Estimated by a model fitted to DFT

{"compound": "hexagonal TaS₂ (0001)/hexagonal Pd₂Ge (101̄0) interface", "method": "ML-r2SCAN+rVV10", "interface separation energy [J/m2]": 1.23}
{"compound": "Pm-3n Mo3Ge(110) on Im-3m Fe(110)", "method": "ML-r2SCAN+rVV10", "interface separation energy [J/m2]": 4.81}
{"compound": "Fm-3m SrS(100) on F-43m SiC(110)", "method": "ML-r2SCAN+rVV10", "interface separation energy [J/m2]": 0.71}
{"compound": "trigonal Ta₂C (0001)/rhombohedral NaBiO₃ (0001) interface", "method": "ML-r2SCAN+rVV10", "remark": "this method failed a lab check: work of separation", "interface separation energy [J/m2]": 6.01}
{"compound": "R-3m KErTe2(10-14) on Pnma Ca2Si(100)", "method": "ML-r2SCAN+rVV10", "interface separation energy [J/m2]": 0.87}
{"compound": "orthorhombic SrTa₂O₆ (100)/orthorhombic CaTiO₃ (100) interface", "method": "ML-r2SCAN+rVV10", "interface separation energy [J/m2]": 2.55}
{"compound": "tetragonal NbPd₃ (001)/orthorhombic CuSbS₂ (001) interface", "method": "ML-r2SCAN+rVV10", "remark": "this method failed a lab check: work of separation", "interface separation energy [J/m2]": 2.36}
{"compound": "orthorhombic NiSi (111)/orthorhombic LiC (101) interface", "method": "ML-r2SCAN+rVV10", "remark": "this method failed a lab check: work of separation", "interface separation energy [J/m2]": 1.29}
{"compound": "Fm-3m Ag(111) on Pm-3m FeRh(100)", "method": "ML-r2SCAN+rVV10", "interface separation energy [J/m2]": 2.74}
{"compound": "interface between Au (111) and MoC (101̄1) (tungsten carbide structure)", "method": "ML-r2SCAN+rVV10", "remark": "this method has passed no lab check, and failed one on pairs that react", "work of interfacial separation per unit area [J/m2]": 2.71}
{"compound": "tetragonal CoSn₂ (100)/cubic TiIr₃ (110) interface", "method": "ML-r2SCAN+rVV10", "interface separation energy [J/m2]": 3.33}
{"compound": "rhombohedral PdCoO₂ (0001)/tetragonal In (110) interface", "method": "ML-r2SCAN+rVV10", "interface separation energy [J/m2]": 3.59}
{"compound": "tetragonal Si₃Ge (110) [diamond structure (100)]/hexagonal MoS₂ (0001) interface", "method": "ML-r2SCAN+rVV10", "interface separation energy [J/m2]": 0.21}
{"compound": "Fm-3m ZrC(100) on Pm-3m YPt3(100)", "method": "ML-r2SCAN+rVV10", "interface separation energy [J/m2]": 3.46}
{"compound": "orthorhombic TaB (111)/cubic CoSi₂ (110) interface", "method": "ML-r2SCAN+rVV10", "interface separation energy [J/m2]": 3.89}
{"compound": "tetragonal Ni₃P (110)/cubic Xe (111) interface", "method": "ML-r2SCAN+rVV10", "remark": "this method failed a lab check: work of separation", "interface separation energy [J/m2]": 0.26}
{"compound": "P63/mmc Pt2B(10-10) on P-6m2 WN(0001)", "method": "ML-r2SCAN+rVV10", "interface separation energy [J/m2]": 5.39}
{"compound": "cubic HoRh (100)/cubic PtAl (110) interface", "method": "ML-r2SCAN+rVV10", "interface separation energy [J/m2]": 4.15}
{"compound": "Im-3m Nb(110) on Pm-3m BaNbO3(100)", "method": "ML-r2SCAN+rVV10", "interface separation energy [J/m2]": 2.78}
{"compound": "P4/mmm CuAu(110) on P63mc CdS(10-10)", "method": "ML-r2SCAN+rVV10", "remark": "this method failed a lab check: work of separation", "interface separation energy [J/m2]": 1.19}
{"compound": "interface between Y (0001) and NbB (111) (CrB structure)", "method": "ML-r2SCAN+rVV10", "remark": "this method has passed no lab check, and failed one on pairs that react", "work of interfacial separation per unit area [J/m2]": 3.27}
{"compound": "interface between Fe (110) and W₂B (101) (CuAl2 structure)", "method": "ML-r2SCAN+rVV10", "remark": "this method has passed no lab check, and failed one on pairs that react", "work of interfacial separation per unit area [J/m2]": 4.97}
{"compound": "cubic LiGa (110)/orthorhombic ZnCl₂ (010) interface", "method": "ML-r2SCAN+rVV10", "remark": "this method failed a lab check: work of separation", "interface separation energy [J/m2]": 1.04}
{"compound": "cubic HoAs (100)/tetragonal Nb₅Te₄ (110) interface", "method": "ML-r2SCAN+rVV10", "interface separation energy [J/m2]": 0.72}
{"compound": "tetragonal MnPt (101)/trigonal HfS₂ (0001) interface", "method": "ML-r2SCAN+rVV10", "remark": "this method failed a lab check: work of separation", "interface separation energy [J/m2]": 0.83}
{"compound": "P4/mmm NbIr(110) on Im-3m Nb(110)", "method": "ML-r2SCAN+rVV10", "interface separation energy [J/m2]": 4.9}
{"compound": "orthorhombic AlTaO₄ (010)/orthorhombic Si₂CN₄ (100) interface", "method": "ML-r2SCAN+rVV10", "interface separation energy [J/m2]": 2.14}
{"compound": "Fm-3m LaMg3(100) on P63/mmc Zr3Al3C5(0001)", "method": "ML-r2SCAN+rVV10", "interface separation energy [J/m2]": 1.94}
{"compound": "cubic Ni₃Si (110)/tetragonal Nb₅Se₄ (100) interface", "method": "ML-r2SCAN+rVV10", "interface separation energy [J/m2]": 2.34}
{"compound": "Fd-3m HfW2(111) on Pmmn Cu3Sn(100)", "method": "ML-r2SCAN+rVV10", "interface separation energy [J/m2]": 3.81}
{"compound": "Pm-3m YPt3(111) on Fd-3m ZnAl2O4(111)", "method": "ML-r2SCAN+rVV10", "remark": "this method failed a lab check: work of separation", "interface separation energy [J/m2]": 3.13}
{"compound": "hexagonal MnAs (101̄0)/orthorhombic RbO (011) interface", "method": "ML-r2SCAN+rVV10", "remark": "this method failed a lab check: work of separation", "interface separation energy [J/m2]": 0.31}